These calculated values have been blurred a little, so none is exact

monoclinic HfO2 [P21/c], N on O's site next to interstitial Li | approximate HSE06 | (+2/+3) charge transition level below the CBM 4.25 eV